InAs0.3125P0.6875/In0.5625Ga0.4375As on GaP0.125Sb0.875(110) was studied in ML-HSE06 with spin–orbit coupling (remark: this method failed a lab check), where its conduction band offset of the second layer with respect to the first layer equals -0.26 eV.

Within ML-HSE06 with spin–orbit coupling, Rh/GaAs on Ge0.9Sn0.1(001) (remark: this method failed a lab check) is found to have a conduction band offset of the second layer with respect to the first layer of -0.07 eV.